W4RhIr (C2/m) / ML-r2SCAN / relative change in magnetic moment per unit volumetric strain, (dM/M)/(dV/V) 6.74
Mn6Rh5Pt (Cmmm) / ML-r2SCAN / relative change in magnetic moment per unit volumetric strain, (dM/M)/(dV/V) 0.50
MnZrPtGa (I-4m2) / ML-r2SCAN / relative change in magnetic moment per unit volumetric strain, (dM/M)/(dV/V) 0.66
Ti4VRh3 (I4/mmm) / ML-r2SCAN / relative change in magnetic moment per unit volumetric strain, (dM/M)/(dV/V) 7.71
CrIrNaC (P-3m1) / ML-r2SCAN / relative change in magnetic moment per unit volumetric strain, (dM/M)/(dV/V) 1.47
Y9Lu3NiIr3C16 (F-43m) / ML-r2SCAN / relative change in magnetic moment per unit volumetric strain, (dM/M)/(dV/V) 1.89
ScCrGaMo (R3m) / ML-r2SCAN / relative change in magnetic moment per unit volumetric strain, (dM/M)/(dV/V) 1.44
Co6IrPt (Cmmm) / ML-r2SCAN / relative change in magnetic moment per unit volumetric strain, (dM/M)/(dV/V) 0.52